Answer: the room-temperature ML-estimated band gap of KHg₂BrF₈ is 4.48 electron-volts.
As discussed, the ML-estimated Knoop hardness of Bi0.62Sb1.38Pt is 390 HV.
Mg₄Nb₂S₉ has a room-temperature ML-estimated static dielectric constant of 16.5.
Property summary for Li3CuMnAs3: ML-estimated fundamental gap, 2.3 eV.
The ML-estimated band-gap energy of Ce(SmO₂)₃ is of order 2.25 eV.
Lab notebook, p. 12: Cs₆Ca₂MnGe₃As₈, ML-estimated longitudinal sound speed = 2.88 km/s
CePdP2 has a room-temperature ML-estimated lattice thermal conductivity of 1.45 W/(m K).
Importantly, the ML-estimated fundamental band gap of Rb₂Be₃S₄ is 4.14 eV.
KCu₂Cl₃ (Cmcm, No. 63) is characterized by a room-temperature ML-estimated T_m of 434 kelvins.
We note that BaO10Ti3Y2 has an ML-estimated energy gap of 3.2 electronvolts.
A: NaTe has an ML-estimated energy gap of 1.1 eV.
The ML-estimated C12 exhibited by Sr₃Ga₂Ge₃O₁₂ is 120 GPa.